Estimates, from a fitted model

Columns: ML-estimated Debye temperature Θ_D [kelvin]; ML-estimated melting temperature [K]; ML-estimated bulk modulus K [gigapascals]; ML-estimated thermal conductivity λ [W m⁻¹ K⁻¹]
PbRu intermetallic: 210 1378 108 10.4
barium iridium arsenide BaIr2As2: 240 1801 83 12.5
barium tungsten oxide BaWO3: 410 2161 189 42.8
ScPRh0.97Pd0.03: 330 1949 160 7.4
Nb0.8CoO0.15Sb0.85: 350 1576 152 3.68
ordered Mg0.5Zn0.5Sb: 250 918 47.8 2.37
Gd2Zn3Ge3Mo3O21: 360 1385 93 2.23
Nd2Al15Ru3: 420 1636 102 13.9